Surrogate-model predictions

We ran ML-estimated HSE06 hybrid DFT on interstitial H next to interstitial vanadium (V, which isn't a vacancy) in hexagonal La2O3 (P-3m1) (remark: shallow levels aren't counted) and found that its E(2-/-) - E_VBM is 4.83 eV.

We ran ML-HSE06 hybrid DFT on the (Mo_Ga–Si_Ga) defect complex in beta-Ga₂O₃ (C2/m, no. 12) and found that its complex binding energy (energy released on pairing) for Mo_Ga••• + Si_Ga• -> (Mo_Ga-Si_Ga)•••• is -0.87 eV.

We ran surrogate HSE06 hybrid DFT on the (C_O–Oᵢ) defect complex in alpha-quartz O₂Si (remark: shallow levels aren't counted) and found that its E(+/2+) - E_VBM is 1.81 eV.

We ran estimated HSE06 hybrid DFT on N on Si's site next to interstitial vanadium (V, which isn't a vacancy) in diamond cubic Si (Fd-3m) and found that its complex binding energy (energy released on pairing) for neutral pair from neutral constituents is 2.32 eV.

When the (C_Te–V_Te) defect complex in zinc-blende CdTe (F4̄3m, no. 216) is calculated with ML-predicted HSE06 hybrid DFT, the complex binding energy (energy released on pairing) for C_Te′′ + V_Te•• -> (C_Te-V_Te)× is 1.13 eV.

When the (Cᵢ–Fᵢ) defect complex in ZB AsGa is calculated with ML-estimated HSE06 hybrid DFT, the complex binding energy (energy released on pairing) for Cᵢ• + Fᵢ′ -> (Cᵢ-Fᵢ)× is 1.07 eV.

We ran ML-HSE06 hybrid DFT on the (N_O–Nᵢ) defect complex in bixbyite O₃Y₂ (remark: shallow levels aren't counted) and found that its E(2+/3+) - E_VBM is 1.23 eV.

We ran ML-predicted HSE06 hybrid DFT on Ge on Zr's site next to W on Zr's site in monoclinic ZrO2 (P21/c) (remark: shallow levels aren't counted) and found that its E(+/2+) - E_VBM is 3.14 eV.

When La on Hf's site next to a vacancy of Hf in HfZrO4 (Pc) (an ordered alloy) is calculated with estimated HSE06 hybrid DFT, the complex binding energy (energy released on pairing) for La_Hf• + V_Hf× -> (La_Hf-V_Hf)• is 1.4 eV.

When lanthanum diffusing interstitially in fluorite-type CaF₂ (charge state +3) is calculated with surrogate r2SCAN meta-GGA, the migration barrier is 3.05 eV.

We ran estimated HSE06 hybrid DFT on the (Ti_Ga–Niᵢ) defect complex in wurtzite GaN (P6₃mc, no. 186) and found that its complex binding energy (energy released on pairing) for EF = Ev + Eg/2 is -0.04 eV.

When the (Ba_Hf–C_Hf) defect complex in polar orthorhombic HfO₂ (Pca2₁, no. 29) is calculated with estimated HSE06 hybrid DFT (remark: shallow levels aren't counted), the E(2-/0) - E_VBM is 1.89 eV.

When nitrogen diffusing interstitially in zinc-blende InP (charge state +2) is calculated with surrogate r2SCAN meta-GGA, the migration barrier is 1.49 eV.

When K migration by the interstitial mechanism in SnO2 (P42/mnm) (rutile, charge +1) is calculated with ML-predicted r2SCAN meta-GGA, the migration barrier is 0.43 eV.

When the (B_Mo–Ti_Mo) defect complex in 2H-MoS₂ (P6₃/mmc, no. 194) is calculated with ML-predicted HSE06 hybrid DFT, the complex binding energy (energy released on pairing) for B_Mo′ + Ti_Mo′′ -> (B_Mo-Ti_Mo)′′′ is -0.43 eV.

We ran ML-estimated HSE06 hybrid DFT on the (Al_C–Mnᵢ) defect complex in diamond (C) and found that its complex binding energy (energy released on pairing) for Al_C′ + Mnᵢ•• -> (Al_C-Mnᵢ)• is 3.21 eV.

When the (Cl_O–Mo_In) defect complex in cubic In₂O₃ is calculated with ML-estimated HSE06 hybrid DFT (remark: shallow levels aren't counted), the E(3+/4+) - E_VBM is 1.24 eV.

When Sn migration by the interstitial mechanism in ZnS (F-43m) (zinc-blende, charge +4) is calculated with ML-r2SCAN meta-GGA, the migration barrier is 1.81 eV.

We ran estimated HSE06 hybrid DFT on the (Ag_Si–B_Si) defect complex in beta-N₄Si₃ and found that its complex binding energy (energy released on pairing) for neutral pair from neutral constituents is 0.99 eV.

When the (In_Sr–P_Ti) defect complex in tetragonal O₃SrTi (I4/mcm, no. 140) is calculated with ML-estimated HSE06 hybrid DFT, the complex binding energy (energy released on pairing) for In_Sr• + P_Ti• -> (In_Sr-P_Ti)•• is 0.09 eV.

We ran ML-predicted HSE06 hybrid DFT on the (B_Si–Sn_Si) defect complex in 4H-CSi and found that its complex binding energy (energy released on pairing) for B_Si′ + Sn_Si× -> (B_Si-Sn_Si)′ is 0.14 eV.

We ran ML-predicted HSE06 hybrid DFT on the (In_Al–Se_N) defect complex in wurtzite AlN and found that its complex binding energy (energy released on pairing) for In_Al× + Se_N× + e⁻ -> (In_Al-Se_N)′ is 0.34 eV.

We ran estimated HSE06 hybrid DFT on a B dopant on a Zn site next to a Mg dopant on a Zn site in zincite (zinc monoxide) and found that its complex binding energy (energy released on pairing) for neutral pair from neutral constituents is 0.04 eV.

When the (Ag_In–Ta_Zn) defect complex in indium gallium zinc oxide InGaZnO₄ (P2/m, no. 10) (an ordered alloy) is calculated with ML-predicted HSE06 hybrid DFT, the complex binding energy (energy released on pairing) for neutral pair from neutral constituents is 4.94 eV.

When N on O's site next to interstitial Na in cubic Sc2O3 (Ia-3) is calculated with ML-HSE06 hybrid DFT, the complex binding energy (energy released on pairing) for N_O•••• + Naᵢ• -> (N_O-Naᵢ)••••• is -0.69 eV.

When Fe on Al's site next to Ti on Al's site in alpha-Al2O3 (R-3c) is calculated with ML-estimated HSE06 hybrid DFT (remark: shallow levels aren't counted), the E_CBM - E(+/2+) is 7.42 eV.

We ran surrogate HSE06 hybrid DFT on B on Ga's site next to interstitial Fe in zinc-blende GaP (F-43m) and found that its complex binding energy (energy released on pairing) for neutral pair from neutral constituents is 0.19 eV.

We ran surrogate r2SCAN meta-GGA on hafnium diffusing interstitially in rhombohedral LiO₃Ta (charge state +2) and found that its migration barrier is 2.02 eV.

We ran surrogate HSE06 hybrid DFT on the (P_Mg–V_Mg) defect complex in rock-salt MgO and found that its complex binding energy (energy released on pairing) for P_Mg••• + V_Mg′ -> (P_Mg-V_Mg)•• is 2.12 eV.

We ran estimated HSE06 hybrid DFT on the (Ag_B–N_B) defect complex in hexagonal BN and found that its complex binding energy (energy released on pairing) for Ag_B′′ + N_B× -> (Ag_B-N_B)′′ is 1.06 eV.

We ran ML-HSE06 hybrid DFT on the (V_As–Clᵢ) defect complex in cubic AsB (F4̄3m, no. 216) (remark: shallow levels aren't counted) and found that its acceptor ionization energy (-/0) is 1.53 eV.

We ran ML-estimated HSE06 hybrid DFT on the (P_Ge–Sb_Ge) defect complex in argutite (GeO₂) (remark: shallow levels aren't counted) and found that its E(0/2+) - E_VBM is 3.18 eV.